Crystal; Space group; Case; Method; Remark; Result
Mg3W; Cmcm; -; ML-DFT-r2SCAN; -; shear modulus 36.0 GPa
triclinic Li3Sc2CrSi3O12; P-1; -; ML-DFT-r2SCAN; -; static permittivity 10.0
amorphous FeBP (atomic ratio Fe:B:P = 61:11:28); -; -; ML-DFT-r2SCAN; "a learned potential made the glass; the modulus is about 15% above a fully relaxed glass's"; Young's modulus 158 GPa
orthorhombic TiW3; Immm; -; ML-PBEsol+SOC; -; resistivity at 300 K 11.0 μΩ cm
cubic manganese monogermanide; P213; -; ML-r²SCAN, quasi-harmonic to first order; -; mean linear thermal expansion at 300 K by r2SCAN 27.0 10⁻⁶/K
hexagonal Mg6In9Si4Pd; P-62m; -; ML-DFT-r2SCAN; -; plasma frequency 4.50 eV
InGaAs (In content 37.5%)/Al0.25Ga0.75As0.6875P0.3125 interface, strained to In0.5625Ga0.4375P (001); -; -; ML-HSE06+SOC; this method failed a lab check; hole barrier from the first layer into the second 0.32 eV
TaOs; P-62m; (30-32) surface; an ML model of the study of adsorption in HSE06+D4 (starting from r²SCAN+rVV10's structures); -; adsorption energy of O by HSE06+D4 -2.32 eV
trigonal ordered Ba0.25Sr0.75AlGaPt2; P31m; -; ML-DFT-r2SCAN; -; energy of formation -0.95 eV per atom
AgAsP2S6; P-1; (010) surface; ML-r²SCAN+rVV10; -; surface energy 0.21 J/m²
triclinic AlCrV2O8; P-1; -; ML-HSE06, on the structure from r²SCAN+U; -; electronic permittivity 4.82
W(110) on Ti-ended PbTiO3(100) (tetragonal perovskite structure); -; -; ML-r²SCAN+rVV10 with HSE06 band edges; -; electron barrier 0.41 eV
film of NaF (100) on InSe (0001) [P63/mmc]; -; -; ML-r²SCAN+rVV10 with HSE06 band edges; -; valence offset (film less substrate) -2.85 eV
tetragonal Hf4NbZn3; P4/mmm; -; ML-DFT-r2SCAN; -; energy of formation -0.16 eV per atom
cubic plutonium(IV) oxide(210) surface; Pa-3; -; ML-r²SCAN+rVV10; -; surface energy 1.42 J/m²
trigonal FeGeAsS6; P-31c; -; ML-DFT-HSE06; -; predicted band gap 0.97 eV
monoclinic Ba3Ta6Be3Te2O25; P21/c; -; ML-DFT-r2SCAN; -; static permittivity 25.5
triclinic VNi2Ag2SbO8; P-1; -; ML-DFT-HSE06; -; predicted band gap 2.87 eV
amorphous Sr–Si–O–N (32.8 at.% Sr, 14.8 at.% Si, 32.5 at.% O and 19.9 at.% N); -; -; ML-DFT-HSE06; a learned potential made the glass; predicted gap with tail states 2.81 eV
GaAs0.0625Sb0.9375/Si0.25Ge0.6875Sn0.0625 on Si0.5Ge0.5(001); -; -; ML-HSE06+SOC; this method failed a lab check; electron barrier from the first layer into the second -0.06 eV
tetragonal Cs2(SH)Cl; P4/nmm; -; ML-HSE06, on the structure from r²SCAN+rVV10; -; electronic permittivity in HSE06 2.67
cubic manganese chromite(111) surface; Fd-3m; from the bulk band edges; ML-r²SCAN+U; -; ionization potential 4.39 eV
Sc5Ag5Te4W6O40; P41; at 300 K; ML-r²SCAN+rVV10; -; isotopically pure lattice thermal conductivity 1.42 W/(m K)
C4H3KN2O2S; P2/c; -; ML-r²SCAN+rVV10; -; energy of formation -0.50 eV per atom